Neural-network predictions (not simulated directly):

Formula, Space group, Case, Theory, Remark, Result
YScO3/BiGa0.5Y0.5O3 heterojunction on a (001) SrTiO3 substrate, -, -, an ML model of a dielectric-dependent hybrid + SOC, this method failed a lab check, ΔEc (BiGa0.5Y0.5O3 relative to YScO3) -2.33 eV
Nb2PdTe5, "C2/m, monoclinic", -, ML-r²SCAN+rVV10, -, rigidity modulus 20.1 GPa
Mg3BiAs2P, "Pnma, orthorhombic", -, ML-r²SCAN+rVV10, -, bulk modulus 49.4 GPa
lutetium tantalate, "C2/m, monoclinic", O vacancy, ML-r²SCAN with HSE06 band edges, further charges may be stable, ε(+/0) − Ev 4.03 eV
BaCoP2O7, "P-1, triclinic", -, ML-HSE06 hybrid DFT, -, predicted band gap 5.02 eV
Er3O2F5, "Pnma, orthorhombic", "(001) surface plane, from the bulk band edges", ML-r2SCAN meta-GGA, 4f levels left out, VBM depth below vacuum 7.16 eV
amorphous In42Hf28Sn16Al14 oxide, -, -, ML-r²SCAN+rVV10, a learned potential made the glass, material density 7.18 g/cc
Ag2PSeTe2, Cmc21, -, ML-r²SCANh, -, predicted band gap 0.62 eV
GaAlF6, R-3, "(11-20) surface, from the bulk band edges", ML-r2SCAN meta-GGA, -, VBM depth below vacuum 11.72 eV
non-crystalline (SnO2)0.582(ZnO)0.36(In2O3)0.058, -, -, ML-r2SCAN meta-GGA, a learned potential made the glass, εs 14.8
non-crystalline As49Sb32S19 (at.%), -, -, ML-r2SCAN meta-GGA, a learned potential made the glass, εs 25.3
non-crystalline Ge10As20S70 (at.%), -, -, ML-HSE06 hybrid DFT, a learned potential made the glass, predicted band gap excluding tail states 2.97 eV
CaTl on an a-Al2O3 substrate, -, -, ML-r2SCAN meta-GGA, a learned potential made the glass; this method failed a lab check, effective work function (EWF) 3.36 eV
Sr5GeP2, Pna21, -, ML-r²SCAN+rVV10, -, hole effective mass 1.13 m_0
MgCoTeSe, "P3m1, trigonal", -, ML-HSE06 hybrid DFT, -, predicted band gap 2.21 eV
K2LiBiH6, "Fm-3m, cubic", -, ML-r²SCAN+rVV10, -, hole effective mass 0.52 m_0